Machine-learning estimates, not calculations

crystal & symmetry & system & theory & remark & result \\
\hline
3C-SiC & F-43m & B on C's site next to interstitial Fe & ML-HSE06 & shallow levels aren't counted & charge-state transition level (+1/0) referenced to the VBM 1.32 eV \\
diamond cubic Si & Fd-3m & interstitial Cu next to interstitial Si & ML-estimated HSE06 & shallow levels aren't counted & charge-state transition level (+2/+1) referenced to the VBM 0.12 eV \\
baddeleyite-type hafnium dioxide & - & pair made of C in an interstitial position and a Te-for-O substitution & ML-HSE06 & shallow levels aren't counted & charge-state transition level (+8/+6) referenced to the VBM 0.66 eV \\
monoclinic ZrO2 & P21/c & Y on Zr's site next to interstitial N & estimated HSE06 & shallow levels aren't counted & charge-state transition level (-2/-3) referenced to the VBM 3.79 eV \\
monoclinic InGaZnO4 (indium gallium zinc oxide) & P2/m & pair made of a Ti-for-In substitution and a Be-for-In substitution, modeled as an ordered alloy & ML-predicted HSE06 & shallow levels aren't counted & charge-state transition level (+1/0) referenced to the VBM 0.49 eV \\
monoclinic HfZrO4 (hafnium zirconate) & Pc & pair made of a vacancy on the Zr sublattice and an Y-for-Hf substitution, modeled as an ordered alloy & ML-HSE06 & shallow levels aren't counted & charge-state transition level (-3/-5) referenced to the VBM 2.19 eV \\
rutile GeO2 & P42/mnm & La on Ge's site next to Zn on Ge's site & ML-HSE06 & shallow levels aren't counted & charge-state transition level (-1/-2) referenced to the VBM 1.58 eV \\
2H-aluminium nitride & - & pair made of an O-for-N substitution and a C-for-Al substitution & ML-estimated HSE06 & shallow levels aren't counted & charge-state transition level (+2/+1) referenced to the VBM 3.16 eV \\
bixbyite In2O3 & Ia-3 & Fe on In's site next to Mg on In's site & ML-predicted HSE06 & shallow levels aren't counted & charge-state transition level (+1/0) referenced to the VBM 0.5 eV \\
zinc-blende GaAs & F-43m & Si on Ga's site next to Ti on Ga's site & ML-HSE06 & shallow levels aren't counted & charge-state transition level (+2/+1) referenced to the VBM 0.39 eV \\
zinc-blende indium monophosphide & F-43m & pair made of a Nb-for-In substitution and a Cl-for-P substitution & surrogate HSE06 & shallow levels aren't counted & charge-state transition level (+3/+2) referenced to the VBM 0.04 eV \\
BN & F-43m & Si on B's site next to Y on B's site & estimated HSE06 & shallow levels aren't counted & charge-state transition level (+1/-1) referenced to the VBM 5.25 eV \\
tetragonal SrTiO3 & I4/mcm & Si on O's site next to a vacancy of Ti & ML-HSE06 & shallow levels aren't counted & charge-state transition level (+2/0) referenced to the VBM 2.06 eV \\
rock-salt magnesium monoxide & - & pair made of a Cl-for-O substitution and a Cl-for-O substitution & ML-estimated HSE06 & shallow levels aren't counted & charge-state transition level (+2/+1) referenced to the VBM 6.22 eV \\
zinc-blende gallium(III) antimonide & - & pair made of Na in an interstitial position and a vacancy on the Sb sublattice & surrogate HSE06 & shallow levels aren't counted & charge-state transition level (0/-1) referenced to the VBM 0.65 eV \\
corundum (aluminium oxide) & - & pair made of F in an interstitial position and an Y-for-Al substitution & estimated HSE06 & shallow levels aren't counted & charge-state transition level (+1/0) referenced to the VBM 0.77 eV \\